All results below come from a machine-learned surrogate that estimates what the named method would give; none is a calculation or measurement. Some random noise has been added.

When a Cd–Ru defect pair (Cd_{Ge}–Ru_{Ge}) in zincblende Si0.5Ge0.5 (F-43m, long-range-ordered alloy) is treated with ML-predicted hybrid DFT (HSE06), the association energy for neutral pair from neutral constituents (energy cost of separating the pair) is about 0.46 eV.
The binding energy for neutral pair from neutral constituents (isolated defects minus complex) that ML-predicted hybrid DFT (HSE06) assigns to Ca on Si's site next to Sb on Si's site in diamond cubic Si (Fd-3m) is 1.5 eV.
For niobium substituting for germanium complexed with yttrium substituting for germanium in zinc-blende SiGe (F4̄3m, #216, ordered alloy structure), we find the ML-predicted hybrid DFT (HSE06) binding energy of the complex (neutral defects, energy cost of separating the pair) to be about 1.92 eV.
As for a single Cl interstitial attached to a vacancy whose nearest neighbours include three Al in Si (silicon), the incremental binding energy (separate cluster and interstitial minus the combined complex, all neutral) with ML-predicted hybrid DFT (HSE06) comes out at 5.14 eV.
Within ML-predicted hybrid DFT (HSE06), the binding energy of the complex (neutral defects, energy cost of separating the pair) for substitutional vanadium on the Si site complexed with the Na interstitial in zinc-blende SiGe (an ordered alloy) comes to 0.6 eV.
For the neutral-interstitial binding energy for a vacant site bordered by three In in substitutional positions in Si after capturing a single W interstitial, the ML-predicted hybrid DFT (HSE06) value is 1.65 eV.
Based on ML-predicted hybrid DFT (HSE06), the pair binding energy (neutral defects, positive = bound) for a La dopant on a Si site adjacent to the Ru interstitial in zincblende Si0.5Ge0.5 (an ordered alloy) is estimated at 2.52 eV.
In this work, the binding energy of the complex (positive = bound) for neutral pair from neutral constituents for the (Bi_Si–Zn_i) defect complex in diamond cubic Si (Fd-3m) at the ML-predicted hybrid DFT (HSE06) level is 0.17 eV.
The entry for the (Cd_Si + In_Si) complex in zinc-blende SiGe (F-43m, ordered alloy phase) records the ML-predicted hybrid DFT (HSE06) binding energy of the complex (positive means attraction) for neutral defects as 0.2 eV.
[ML-predicted hybrid DFT (HSE06)] The total neutral-cluster binding energy for the C2AsV cluster in Si is about 3.05 eV.
